Calculated results with some random noise added

With approximate HSE06, we obtain for a nearest-neighbor pair of an extra, interstitial H atom and Sr in place of one Hf atom in monoclinic HfO2 (remark: the host may rearrange around Sr_Hf–H_i(+2); a lower state of Sr_Hf–H_i(+2) may be missing; the host may rearrange around Sr_Hf–H_i(+1)) a +2/+1 ionization level above the VBM of 0.46 eV.

Calculations on Nb on Zr's site next to Sc on Zr's site in monoclinic ZrO2 in P21/c with approximate HSE06 yield a transition level for +1/0 relative to the VBM of 0.79 eV.